# Neural-network predictions for materials that may not exist

With ML-HSE06, we obtain for Zr on La's site in Ba3LaCuAs4 in P21/m (remark: further charges may be stable) a trap level Et − Ev (1+/0) of 0.51 eV.